Values estimated by a neural network for possibly hypothetical materials:

We ran ML-r2SCAN+rVV10 on Ga(010) on Mo-ended MoC(0001) (tungsten carbide structure) (remark: this method failed a lab check) and found that its work of separation is 3.34 J/m². We ran ML-r2SCAN+rVV10 on RuAl(110) bonded to Hf-terminated SrHfO3(010) (remark: this method failed a lab check) and found that its work of separation is 1.49 J/m². We ran ML-r2SCAN+rVV10 on Pd(111) on MoSi2(110) (molybdenum disilicide structure) (remark: this method failed a lab check) and found that its work of separation is 4.43 J/m². We ran ML-r2SCAN+rVV10 on Bi(0001) bonded to Sr-terminated SrHfO3(010) (remark: this method failed a lab check) and found that its work of separation is 0.36 J/m². When In(101) on MoO3(100) (molybdite structure) is calculated with ML-r2SCAN+rVV10 (remark: this method failed a lab check), the work of separation is 0.72 J/m². We ran ML-r2SCAN+rVV10 on Tl(0001) bonded to β-silicon nitride-structured Si3N4(0001) (remark: this method failed a lab check) and found that its work of separation is 0.72 J/m². When Ce(111) on Ti2N(111) (anti-rutile structure) is calculated with ML-r2SCAN+rVV10 (remark: this method failed a lab check), the work of separation is 2.57 J/m². When Co(0001) on W2C(101) (ζ-Fe2N structure) is calculated with ML-r2SCAN+rVV10 (remark: this method failed a lab check), the work of separation is 4.16 J/m². We ran ML-r2SCAN+rVV10 on Pt3Sn(111) bonded to InTaO4(010) (remark: this method failed a lab check) and found that its work of separation is 1.30 J/m². When Os(0001) on Si-ended W5Si3(110) (W5Si3 structure) is calculated with ML-r2SCAN+rVV10 (remark: this method failed a lab check), the work of separation is 4.40 J/m². We ran ML-r2SCAN+rVV10 on Ta(110) bonded to ε-TaN-structured TaN(11−20) (remark: this method failed a lab check) and found that its work of separation is 4.01 J/m². We ran ML-r2SCAN+rVV10 on Ti(0001) bonded to KBr(001) (remark: this method failed a lab check) and found that its work of separation is 0.57 J/m². We ran ML-r2SCAN+rVV10 on Au(111) bonded to BaO(001) (remark: this method failed a lab check) and found that its work of separation is 0.80 J/m². We ran ML-r2SCAN+rVV10 on AgMg(110) bonded to MoO2(010) (remark: this method failed a lab check) and found that its work of separation is 1.58 J/m². We ran ML-r2SCAN+rVV10 on Pb(001) bonded to ZrSi2(001) (remark: this method failed a lab check) and found that its work of separation is 1.14 J/m². We ran ML-r2SCAN+rVV10 on In(101) bonded to TiN(110) (remark: this method failed a lab check) and found that its work of separation is 1.99 J/m². We ran ML-r2SCAN+rVV10 on Cr(110) on Al-ended V2AlC(0001) (211 MAX structure) (remark: this method failed a lab check) and found that its work of separation is 3.84 J/m². We ran ML-r2SCAN+rVV10 on TiAl(101) on BeO(11−20) (wurtzite structure) (remark: this method failed a lab check) and found that its work of separation is 0.82 J/m². We ran ML-r2SCAN+rVV10 on Pb(001) bonded to Sr-terminated SrSnO3(010) (remark: this method failed a lab check) and found that its work of separation is 0.47 J/m². When Cd(0001) bonded to La2SiO5(100) is calculated with ML-r2SCAN+rVV10 (remark: this method failed a lab check), the work of separation is 0.71 J/m². We ran ML-r2SCAN+rVV10 on Cu(001) bonded to MoSi2(001) (remark: this method failed a lab check) and found that its work of separation is 3.39 J/m². We ran ML-r2SCAN+rVV10 on Cu(111) bonded to B2O3(01−11) (remark: this method failed a lab check) and found that its work of separation is 0.36 J/m². We ran ML-r2SCAN+rVV10 on Pb(001) bonded to BaO-terminated BaSnO3(001) (remark: this method failed a lab check) and found that its work of separation is 0.45 J/m². When Ag(111) bonded to GaN(11−20) is calculated with ML-r2SCAN+rVV10 (remark: this method failed a lab check), the work of separation is 1.24 J/m².